Rough figures, taken from calculations and perturbed at random

## monoclinic ZrO2, Ga on Zr's site next to Si on Zr's site
approximate HSE06 results
binding energy with pair and constituents neutral: 0.71 eV

## SiO2 (P3221), Ga in interstitial configuration in charge state +1, α-quartz
approximate HSE06 results
hopping barrier for long-range diffusion (along [0 0 1]): 0.13 eV

## 2H-MoS2 (P63/mmc), 1NN complex of the Mo monovacancy with Ta at a site normally held by Mo
approximate HSE06 results
remark: Ta_Mo–v_Mo(-3) may not be converged; v_Mo(-3) may not be converged
complex binding energy with E_F at the conduction band's bottom: -0.43 eV

## zinc-blende GaAs (F-43m), substitutional O on the As site with the N_As substitutional defect as its nearest neighbour
approximate HSE06 results
binding energy in the neutral charge state: -0.15 eV